A fitted model's guesses for real and hypothetical materials:

- single-layer molybdenum disulfide/tantalum carbide (100) interface: ML-r2SCAN+rVV10 work of adhesion W_adh for rigid separation 0.79 J m-2
- single-layer phosphorene/tin (100) interface: ML-r2SCAN+rVV10 work of adhesion W_adh for rigid separation 0.46 J m-2
- single-layer WSi2N4/platinum (111) interface: ML-r2SCAN+rVV10 work of adhesion W_adh for rigid separation 0.56 J m-2
- single-layer titanium trisulfide/arsenic (0001) interface: ML-r2SCAN+rVV10 work of adhesion W_adh for rigid separation 0.32 J m-2
- single-layer bismuth oxychloride/zirconium silicon sulfide interface: ML-r2SCAN+rVV10 work of adhesion W_adh for rigid separation 0.23 J m-2
- monolayer BiOBr on Bi(01-12): ML-r2SCAN+rVV10 work of adhesion W_adh for rigid separation 0.25 J m-2
- single-layer palladium disulfide/iron (100) interface: ML-r2SCAN+rVV10 work of adhesion W_adh for rigid separation 4.24 J m-2
- single-layer hafnium disulfide/zirconium carbide (100) interface: ML-r2SCAN+rVV10 work of adhesion W_adh for rigid separation 0.76 J m-2
- single-layer platinum disulfide/iron (100) interface: ML-r2SCAN+rVV10 work of adhesion W_adh for rigid separation 3.29 J m-2
- single-layer tin disulfide/1T-TaSe2 interface: ML-r2SCAN+rVV10 work of adhesion W_adh for rigid separation 0.24 J m-2
- single-layer WSi2N4/rhodium (100) interface: ML-r2SCAN+rVV10 work of adhesion W_adh for rigid separation 0.60 J m-2
- single-layer platinum disulfide/palladium ditelluride interface: ML-r2SCAN+rVV10 work of adhesion W_adh for rigid separation 0.27 J m-2